{"formula": "ML MoS2/Mg (0001) interface", "xc": "ML-r²SCAN+rVV10 with HSE06 band edges", "remark": "this method failed a lab check", "n-type Schottky barrier height [eV]": 0.4}
{"formula": "ML SnS2/AuAl2 (111) interface", "xc": "ML-r²SCAN+rVV10 with HSE06 band edges", "remark": "this method failed a lab check", "n-type Schottky barrier height [eV]": 0.4}
{"formula": "ML PdS2/NiSi2 (111) interface", "xc": "ML-r²SCAN+rVV10 with HSE06 band edges", "remark": "this method failed a lab check", "n-type Schottky barrier height [eV]": 0.7}
{"formula": "monolayer SnS on ZrSiTe", "xc": "ML-r²SCAN+rVV10 with HSE06 band edges", "remark": "this method failed a lab check", "n-type Schottky barrier height [eV]": 1.7}
{"formula": "ML α-In2Se3 (octahedral In down)/Ti3C2Cl2 interface", "xc": "ML-r²SCAN+rVV10 with HSE06 band edges", "remark": "this method failed a lab check", "n-type Schottky barrier height [eV]": -0.2}
{"formula": "monolayer WSSe (Se side down) on NbN(100)", "xc": "ML-r²SCAN+rVV10 with HSE06 band edges", "remark": "this method failed a lab check", "n-type Schottky barrier height [eV]": 0.3}
{"formula": "ML PdSe2/Ta2Se interface", "xc": "ML-r²SCAN+rVV10 with HSE06 band edges", "remark": "this method failed a lab check", "n-type Schottky barrier height [eV]": 0.6}
{"formula": "ML h-BN/Ti (0001) interface", "xc": "ML-r²SCAN+rVV10 with HSE06 band edges", "remark": "this method failed a lab check", "n-type Schottky barrier height [eV]": 1.9}
{"formula": "ML WSi2N4/Ta (110) interface", "xc": "ML-r²SCAN+rVV10 with HSE06 band edges", "remark": "this method failed a lab check", "n-type Schottky barrier height [eV]": 1.3}
{"formula": "ML WSi2N4/Cr (110) interface", "xc": "ML-r²SCAN+rVV10 with HSE06 band edges", "remark": "this method failed a lab check", "n-type Schottky barrier height [eV]": 0.4}
{"formula": "monolayer arsenene on Pb(100)", "xc": "ML-r²SCAN+rVV10 with HSE06 band edges", "remark": "this method failed a lab check", "n-type Schottky barrier height [eV]": 0.6}
{"formula": "ML SnS2/Pb (111) interface", "xc": "ML-r²SCAN+rVV10 with HSE06 band edges", "remark": "this method failed a lab check", "n-type Schottky barrier height [eV]": 0.2}
{"formula": "ML MoTe2/TaSe2 interface", "xc": "ML-r²SCAN+rVV10 with HSE06 band edges", "remark": "this method failed a lab check", "n-type Schottky barrier height [eV]": 1.4}
{"formula": "ML α-In2Se3 (octahedral In down)/Bi (01-12) interface", "xc": "ML-r²SCAN+rVV10 with HSE06 band edges", "remark": "this method failed a lab check", "n-type Schottky barrier height [eV]": -0.4}
{"formula": "ML PtSe2/TaC (100) interface", "xc": "ML-r²SCAN+rVV10 with HSE06 band edges", "remark": "this method failed a lab check", "n-type Schottky barrier height [eV]": 0.6}
{"formula": "ML SnSe/CoSi2 (110) interface", "xc": "ML-r²SCAN+rVV10 with HSE06 band edges", "remark": "this method failed a lab check", "n-type Schottky barrier height [eV]": 0.9}
{"formula": "monolayer HfS2 on TaC(100)", "xc": "ML-r²SCAN+rVV10 with HSE06 band edges", "remark": "this method failed a lab check", "n-type Schottky barrier height [eV]": 0.3}
{"formula": "ML PtSe2/PtTe interface", "xc": "ML-r²SCAN+rVV10 with HSE06 band edges", "remark": "this method failed a lab check", "n-type Schottky barrier height [eV]": 0.8}
{"formula": "ML GaTe/ZrC (100) interface", "xc": "ML-r²SCAN+rVV10 with HSE06 band edges", "remark": "this method failed a lab check", "n-type Schottky barrier height [eV]": 0.5}
{"formula": "ML MoSSe (Se side down)/As (01-12) interface", "xc": "ML-r²SCAN+rVV10 with HSE06 band edges", "remark": "this method failed a lab check", "n-type Schottky barrier height [eV]": 0.8}
{"formula": "ML phosphorene/1T-TaS2 interface", "xc": "ML-r²SCAN+rVV10 with HSE06 band edges", "remark": "this method failed a lab check", "n-type Schottky barrier height [eV]": 1.2}
{"formula": "ML GaSe/NbSe2 interface", "xc": "ML-r²SCAN+rVV10 with HSE06 band edges", "remark": "this method failed a lab check", "n-type Schottky barrier height [eV]": 2.2}
{"formula": "monolayer BiOI on Td-WTe2", "xc": "ML-r²SCAN+rVV10 with HSE06 band edges", "remark": "this method failed a lab check", "n-type Schottky barrier height [eV]": -0.1}
{"formula": "ML WSi2N4/Au (111) interface", "xc": "ML-r²SCAN+rVV10 with HSE06 band edges", "remark": "this method failed a lab check", "n-type Schottky barrier height [eV]": 1.6}